Estimated by a model fitted to DFT

[surrogate HSE] 4H-SiC in P63mc, C on Si's site next to Pt on C's site (remark: shallow levels aren't counted): charge-state transition level (+1/0) under the CBM = 1.58 eV
[ML-predicted HSE] 2H-MoS2 in #194, (Ag(Mo) + Al(Mo)) complex (remark: shallow levels aren't counted): charge-state transition level (0/-1) under the CBM = 1.35 eV
[estimated HSE] theta-Al2O3, (Nb(Al) + Y(Al)) complex (remark: shallow levels aren't counted): charge-state transition level (+2/+1) under the CBM = 3.35 eV
[ML-predicted HSE] HfO2 in #29, potassium in an interstitial position adjacent to vanadium in an interstitial position (remark: shallow levels aren't counted): charge-state transition level (-2/-4) under the CBM = 0.01 eV
[ML-estimated HSE] β-Ga2O3, (Cl(O) + I(O)) complex (remark: shallow levels aren't counted): charge-state transition level (+4/+3) under the CBM = 3.88 eV
[surrogate HSE] ordered Hf0.5Zr0.5O2 in #7, (P(Zr) + O(i)) complex, chemically ordered alloy (remark: shallow levels aren't counted): charge-state transition level (+1/-1) under the CBM = 3.52 eV